According to ML-r²SCAN, YLa<sub>2</sub>Ni<sub>4</sub>Ge<sub>4</sub> (Immm, orthorhombic) has a volume-normalised absorption cross-section of a small spherical particle in water over 700–1350 nm of 7.55 μm²/μm³.